ML estimates for possibly hypothetical materials (not first-principles results):

ML-r2SCAN+rVV10 predicts that an Y (0001) coating on KMgF₃ (110) (cubic perovskite structure) (remark: this method failed a lab check) has a work of interfacial separation per unit area of 0.95 J/m^2. ML-r²SCAN gives amorphous 61.3SnO₂·22.7In₂O₃·16ZrO₂ (remark: a learned potential made the glass) a static dielectric constant ε0 of 16.2. ML-HSE06 on a learned potential's paths gives Va_O migration in FeInO₈V₂ (space group #58) (ion charge: -2, path: the easiest) a migration energy barrier of 0.86 eV. ML-r2SCAN+rVV10 predicts that the (10-14) surface of Mg2HgI6 (space group R3m) has a surface energy per unit area of 0.21 J/m^2. ML-r²SCAN gives the dilute limit of Rh doping in Hf (space group #194) a solution energy relative to the elemental solute of -0.20 eV. ML-r²SCAN gives Ag₂Al₄Hf₆O₇Zn₂ (space group #129) an E_form of -2.05 eV per atom. ML-r2SCAN+rVV10 gives the TiRu (110)/RbLuSe₂ (0001) interface (remark: this method failed a lab check) an interface separation energy of 0.38 J/m^2. ML-r²SCAN predicts that a neutral Ge vacancy in Yb2Zr3Zn17Ge3Au3 (space group R3m) (Ge-rich) has a formation energy E_f of 1.45 eV. ML-r2SCAN with HSE06 band edges gives an Y₃Au₂ contact on 4H-SiC (0001) (remark: this method failed a lab check) an n-type Schottky barrier height of 1.18 eV. ML-r2SCAN+rVV10 with HSE06 band edges predicts that an aluminum-for-scandium substitution in PSScSe₃ (space group #2) (in the growth that favours it most) (remark: further charges may be stable) has a formation energy with the Fermi level at midgap of 0.46 eV. ML-HSE06+D3 gives BaMgSiS4 (space group P21/m) an E_form of -1.51 eV per atom. ML-r2SCAN+rVV10 with HSE06 band edges gives monolayer α-In2Se3 (octahedral In down) on VS2 (remark: this method failed a lab check) an n-type Schottky barrier height of 0.24 eV.